Properties predicted by machine learning for possibly hypothetical materials.

With an ML model of a learned potential, we obtain for amorphous Si-Al-Y-O-N (cation ratio Si:Al:Y = 46:28:26, N/(N+O) = 0.07) a mass density (ρ) of 3.3 g cm⁻³.
With ML-r²SCAN with HSE06 band edges, we obtain for S on O's site in SiO2 (C2/c) (remark: further charges may be stable) a (+/0) CTL above the VBM of 1.5 eV.
With ML-r2SCAN, we obtain for ZrO2 covered by Sr3Sn (remark: a learned potential made the glass; this method failed a lab check) an eWF of 3.5 eV.
Calculations on zinc-blende BN(110) grown on AlGaAs2(100) [zincblende (110)], coincidence cell 2 with ML-r²SCAN+rVV10 with HSE06 band edges yield a valence band offset (BN relative to AlGaAs2) of -2.5 eV.
With ML-r²SCAN+rVV10, we obtain for amorphous Al-B-O-N (cation ratio Al:B = 64:36, N/(N+O) = 0.34) (remark: a learned potential made the glass) a Young's modulus E of 151 GPa.
Calculations on Pt and Si on each other's sites in Pt2HfSi2 (I4/mmm) (charge: 0) with ML-r2SCAN yield a formation energy of a pair of neighbouring anti-site defects of 1.9 eV.
With ML-r²SCAN+rVV10, we obtain for bilayer MnAs2O4 (remark: this method failed a lab check) an interfacial work of separation of 0.34 J/m2.
Calculations on Cu2ZnGeS4(110) grown on RbTmO2(10-14) with ML-r²SCAN+rVV10 with HSE06 band edges (remark: 4f levels left out) yield a valence band offset (Cu2ZnGeS4 relative to RbTmO2) of 0.6 eV.
Calculations on Na2(H6TeO6)(SO4) (Cc) with ML-r2SCAN yield an elastic shear modulus of 20 GPa.
Calculations on ErTbSr3Se5Br2 (C2/c) with ML-GW (G₀W₀@r²SCAN) (remark: 4f levels left out) yield an estimated energy band gap of 3.9 eV.
Calculations on BiKSe2 (C2/c) with ML-r²SCAN+rVV10 yield an enthalpy of formation of -0.9 eV per atom.
Calculations on InBS3 (P-1) with ML-r²SCAN+rVV10 yield an elastic shear modulus of 13 GPa.
With ML-r²SCAN with hybrid band edges, we obtain for the interface between Ho2Ti2O7 and 4H-SiC (remark: a learned potential made the glass; this method failed a lab check; 4f levels left out) a conduction-edge offset (Ho2Ti2O7 minus 4H-SiC) of -0.2 eV.
Calculations on Sr and Sn on each other's sites in SrSnO3 (Pm-3m) (charge: 0) with ML-r2SCAN yield a formation energy of a pair of neighbouring anti-site defects of 5.6 eV.
With ML-r²SCAN with HSE06 band edges, we obtain for F(S) in LiLa3SiS7 (P63) (optimal growth conditions for forming the defect) (remark: further charges may be stable) an E_form (E_F at midgap) of 0.4 eV.
With ML-r2SCAN, we obtain for Hf3La4O12 (P-1) an ε_s of 20.